All values below are estimates from a machine-learned model of what the named method would give, not calculations or measurements. Some random noise has been added.

Question: For the nearest-neighbour configuration of one Li atom in an interstitial position and an interstitial N atom in bulk 2H-MoS2, what is the neutral complex binding energy in ML-estimated HSE06? Answer: 1.5 eV.
ML-estimated HSE06 predicts the pair binding strength (energy by which the neutral pair lies below its separate neutral constituents) for a single Hf interstitial as a nearest neighbour of Ge at a site normally held by C in diamond to be 1.59 eV.
Modelling one S atom in place of a host O atom and a single Co atom replacing La in adjacent positions in the LaAlO3 (R-3c) lattice with ML-estimated HSE06, one finds that the neutral-pair binding energy (positive when the pair is more stable than its separate neutral parts) is 1.77 eV.
Based on ML-estimated HSE06, the pairing energy (isolated neutral defects minus neutral pair, positive if bound) for Ca at a site normally held by Hf and the B interstitial on neighbouring sites in monoclinic HfO2 is estimated at 6.76 eV.
Next is one Au atom in an interstitial position immediately neighbouring Sn on the Si sublattice in Si3N4 (P63/m), where ML-estimated HSE06 puts the pair dissociation energy (energy needed to split the neutral pair into isolated neutral defects) at about 0.4 eV.
Estimated binding energy for W at an interstitial site next to an interstitial Nb atom in SiC (P63mc) (remark: all defects neutral) (ML-estimated HSE06): 2.9 eV.
We report the ML-estimated HSE06 pairwise binding energy for the nearest-neighbour configuration of the Hf_Zn substitutional defect and Be substituting for Zn in zinc-blende ZnTe (remark: all defects neutral) as 0.4 eV.
Using ML-estimated HSE06, we find that the pairing energy (isolated neutral defects minus neutral pair, positive if bound) for substitutional Mg on the Sc site immediately neighbouring interstitial Ta in Sc2O3 is 5.01 eV.
If ML-estimated HSE06 is used for the 1NN complex of an extra Ta atom between lattice sites with interstitial B in GaP, the resulting neutral complex binding energy is about 2.0 eV.
